These calculated values have been blurred a little, so none is exact

## B1 N1 (F4̄3m), nearest-neighbor C_B–O_N pair
approximate HSE06 results
E_bind (> 0 is attractive) for neutral pair from neutral constituents: 3.44 eV

## zinc-blende GaP (F-43m), O on P's site next to Si on Ga's site
approximate HSE06 results
remark: O_P–Si_Ga(-2) has rearranged away from the named sites
E_bind (> 0 is attractive) for O_P′ + Si_Ga• + 2 e⁻ → (O_P–Si_Ga)′′: 1.37 eV

## zincblende ZnSe, nearest-neighbor v_Se–v_Se pair
approximate HSE06 results
E_bind (> 0 is attractive) for neutral pair from neutral constituents: 0.29 eV

## bixbyite In₂O₃ (Ia3̄), nearest-neighbor C_O–Ge_In pair
approximate HSE06 results
remark: the host may rearrange around C_O–Ge_In(+5); C_O–Ge_In(+5) may not be converged; the host may rearrange around C_O(+4)
E_bind (> 0 is attractive) for C_O•••• + Ge_In• → (C_O–Ge_In)•••••: -0.22 eV

## diamond cubic Si, nearest-neighbor P_Si–Cᵢ pair
approximate HSE06 results
E_bind (> 0 is attractive) for P_Si• + Cᵢ× → (P_Si–Cᵢ)•: 0.45 eV

## wurtzite GaN (P63mc), Mg on Ga's site next to P on N's site
approximate HSE06 results
remark: Mg_Ga–P_N can rearrange into a lower defect
E_bind (> 0 is attractive) for Mg_Ga′ + P_N• → (Mg_Ga–P_N)×: 0.77 eV

## monoclinic HfO₂, nearest-neighbor Mg_Hf–Ta_Hf pair
approximate HSE06 results
E_bind (> 0 is attractive) for Fermi energy at mid-gap: 0.57 eV

## alpha-quartz GeO₂ (P3₁21), nearest-neighbor F_O–Y_Ge pair
approximate HSE06 results
remark: Y_Ge can rearrange into a lower defect
E_bind (> 0 is attractive) for F_O• + Y_Ge′ → (F_O–Y_Ge)×: 1.56 eV

## α-Al₂O₃ (R3̄c), nearest-neighbor Si_Al–Ti_Al pair
approximate HSE06 results
remark: some electrons of Si_Al(-3) may be the host's own
E_bind (> 0 is attractive) for Si_Al′′′ + Ti_Al′ → (Si_Al–Ti_Al)′′′′: -0.44 eV

## alpha-quartz SiO₂ (P3₂21), nearest-neighbor P_Si–P_Si pair
approximate HSE06 results
remark: the host may rearrange around P_Si–P_Si(-2)
E_bind (> 0 is attractive) for Fermi energy at the conduction band edge: 1.01 eV

## C (Fd3̄m), nearest-neighbor Mg_C–Mg_C pair
approximate HSE06 results
E_bind (> 0 is attractive) for Mg_C′ + Mg_C′ → (Mg_C–Mg_C)′′: 4.79 eV

## 4H-SiC (P63mc), B on C's site next to B on C's site
approximate HSE06 results
E_bind (> 0 is attractive) for Fermi energy at the valence band edge: 0.99 eV

## wurtzite ZnO (P6₃mc), nearest-neighbor Li_Zn–Si_Zn pair
approximate HSE06 results
remark: Li_Zn probably holds its hole too weakly here
E_bind (> 0 is attractive) for Fermi energy at mid-gap: 1.34 eV

## zincblende Si₀.₅Ge₀.₅ (F4̄3m), nearest-neighbor P_Ge–v_Ge pair, an ordered alloy
approximate HSE06 results
remark: P_Ge–v_Ge(0) can rearrange into a lower defect; P_Ge–v_Ge can rearrange into a lower defect; v_Ge(0) can rearrange into a lower defect
E_bind (> 0 is attractive) for neutral pair from neutral constituents: 1.14 eV

## w-AlN, nearest-neighbor Ge_Al–v_N pair
approximate HSE06 results
E_bind (> 0 is attractive) for Ge_Al′ + v_N′ → (Ge_Al–v_N)′′: 2.52 eV

## ZrSiO4 (I41/amd), F on O's site next to P on Si's site
approximate HSE06 results
E_bind (> 0 is attractive) for Fermi energy at mid-gap: -0.7 eV

## rocksalt MgO, nearest-neighbor F_O–N_O pair
approximate HSE06 results
remark: F_O–N_O(+4) may not be converged
E_bind (> 0 is attractive) for F_O• + N_O••• → (F_O–N_O)••••: -0.79 eV

## Ca1 F2 (Fm3̄m), nearest-neighbor v_Ca–Hᵢ pair
approximate HSE06 results
remark: the host may rearrange around v_Ca(0)
E_bind (> 0 is attractive) for neutral pair from neutral constituents: 6.2 eV

## rhombohedral LaAlO₃, nearest-neighbor Ca_La–v_La pair
approximate HSE06 results
remark: Ca_La–v_La(-4) may not be converged
E_bind (> 0 is attractive) for Ca_La′ + v_La′′′ → (Ca_La–v_La)′′′′: -0.44 eV

## 2H-MoS2 (P63/mmc), Re on Mo's site next to interstitial H
approximate HSE06 results
remark: the donor level of Re_Mo is probably too deep
E_bind (> 0 is attractive) for neutral pair from neutral constituents: 0.56 eV

## Te1 Zn1 (F4̄3m), nearest-neighbor Al_Zn–v_Zn pair
approximate HSE06 results
E_bind (> 0 is attractive) for Al_Zn• + v_Zn′′ → (Al_Zn–v_Zn)′: 0.59 eV

## cubic Y₂O₃ (Ia3̄), nearest-neighbor v_O–v_O pair
approximate HSE06 results
E_bind (> 0 is attractive) for v_O× + v_O× → (v_O–v_O)×: -0.13 eV

## cubic Sc2O3 (Ia-3), N on O's site next to a vacancy of Sc
approximate HSE06 results
E_bind (> 0 is attractive) for Fermi energy at mid-gap: 0.57 eV

## beta-Ga₂O₃, nearest-neighbor N_O–Gaᵢ pair
approximate HSE06 results
E_bind (> 0 is attractive) for N_O′ + Gaᵢ• → (N_O–Gaᵢ)×: 1.19 eV

## hexagonal La₂O₃, nearest-neighbor Ge_La–Si_La pair
approximate HSE06 results
E_bind (> 0 is attractive) for Ge_La′′′ + Si_La• → (Ge_La–Si_La)′′: 0.76 eV

## zincblende GaAs, nearest-neighbor Be_Ga–v_As pair
approximate HSE06 results
remark: v_As can rearrange into a lower defect
E_bind (> 0 is attractive) for neutral pair from neutral constituents: 1.73 eV

## monoclinic ZrO₂ (P2₁/c), nearest-neighbor Ti_Zr–v_O pair
approximate HSE06 results
E_bind (> 0 is attractive) for Ti_Zr′ + v_O• → (Ti_Zr–v_O)×: 0.57 eV

## tetragonal SrTiO3 (I4/mcm), La on Sr's site next to La on Sr's site
approximate HSE06 results
remark: sensitive to the host's soft mode; the perfect host can distort, which the reference lacks
E_bind (> 0 is attractive) for neutral pair from neutral constituents: -0.16 eV

## β-Si₃N₄, nearest-neighbor B_Si–P_Si pair
approximate HSE06 results
E_bind (> 0 is attractive) for B_Si′ + P_Si′ → (B_Si–P_Si)′′: -0.16 eV

## tungstenite (WS₂) (P6₃/mmc), nearest-neighbor v_W–Hᵢ pair
approximate HSE06 results
E_bind (> 0 is attractive) for neutral pair from neutral constituents: 2.29 eV

## Ga1 In1 O4 Zn1 (P2/m), nearest-neighbor Hf_In–v_O pair, an ordered alloy
approximate HSE06 results
E_bind (> 0 is attractive) for Hf_In• + v_O•• → (Hf_In–v_O)•••: -0.36 eV